Surrogate-model predictions

Zn(0001)/olivine-type BeAl2O4(101) stack
functional: surrogate r2SCAN+rVV10
remark: this method failed a lab check: a work of adhesion's change between two substrates
work of separation: 0.7 J/m²

TiGa3(101) on top of Cu3Sn(100)
functional: surrogate r2SCAN+rVV10
work of separation: 2.5 J/m²

Pnma MoO3(100) on F-43m DyNiSb(110)
functional: surrogate r2SCAN+rVV10
work of separation: 1.9 J/m²

HoN(100) on top of SiO2(001) (I-42d)
functional: surrogate r2SCAN+rVV10
work of separation: 2.9 J/m²

P63/mmc Ti3Al(0001) on Fd-3m NdPt2(111)
functional: surrogate r2SCAN+rVV10
work of separation: 3.8 J/m²

SrPd5(0001) on top of CuNbO3(021)
functional: surrogate r2SCAN+rVV10
remark: this method failed a lab check: work of separation
work of separation: 1.5 J/m²

hexagonal BN(0001) on top of Ba3As2O8(0001)
functional: surrogate r2SCAN+rVV10
work of separation: 0.4 J/m²

Ir(001)/Al-ended 211 MAX-type V2AlC(0001) stack
functional: surrogate r2SCAN+rVV10
remark: this method has passed no lab check, and failed one on pairs that react
work of separation: 5.5 J/m²

P4/nmm NdOCl(001) on Amm2 KNbO3(010)
functional: surrogate r2SCAN+rVV10
work of separation: 0.9 J/m²

VRh3(100) on top of Bi3Se4(0001)
functional: surrogate r2SCAN+rVV10
work of separation: 2.9 J/m²

LuRh2(110) on top of CuAlTe2(110)
functional: surrogate r2SCAN+rVV10
remark: this method failed a lab check: work of separation
work of separation: 2.2 J/m²

body-centered cubic W(100) on top of BaTe3(001)
functional: surrogate r2SCAN+rVV10
remark: this method failed a lab check: work of separation
work of separation: 2.6 J/m²

Ni3Ge(110) on top of GaF3(10-14)
functional: surrogate r2SCAN+rVV10
remark: this method failed a lab check: work of separation
work of separation: 1.2 J/m²

Pm-3m LuMg(110) on P-3m1 BaMg2As2(10-11)
functional: surrogate r2SCAN+rVV10
remark: this method failed a lab check: work of separation
work of separation: 1 J/m²

CoSi2(110) on top of Y6WO12(10-11)
functional: surrogate r2SCAN+rVV10
remark: this method failed a lab check: work of separation
work of separation: 1.7 J/m²

FePt(001) on top of AlInN2(010) [wurtzite (10-10)]
functional: surrogate r2SCAN+rVV10
remark: this method failed a lab check: work of separation
work of separation: 2.7 J/m²

Fe3C(110) on top of YCu5(11-21)
functional: surrogate r2SCAN+rVV10
work of separation: 3.2 J/m²

TaAs2(10-1) on top of Na3As(10-10)
functional: surrogate r2SCAN+rVV10
remark: this method failed a lab check: work of separation
work of separation: 0.8 J/m²

I41/amd TiO2(112) on Fm-3m Rb2S(110)
functional: surrogate r2SCAN+rVV10
work of separation: 0.6 J/m²

Nb3Sn(111) on top of Bi2Ru2O7(111)
functional: surrogate r2SCAN+rVV10
work of separation: 4.1 J/m²

R-3m Y2C(0001) on Pmmn Cu3Ge(001)
functional: surrogate r2SCAN+rVV10
work of separation: 2.8 J/m²

R3m NiS(10-11) on P3121 AlPO4(0001)
functional: surrogate r2SCAN+rVV10
remark: this method failed a lab check: work of separation
work of separation: 0.8 J/m²

P4/nmm CaHI(001) on R-3m CuAlO2(01-12)
functional: surrogate r2SCAN+rVV10
work of separation: 0.3 J/m²

Bi(01-12) on top of CrO2(100)
functional: surrogate r2SCAN+rVV10
work of separation: 0.8 J/m²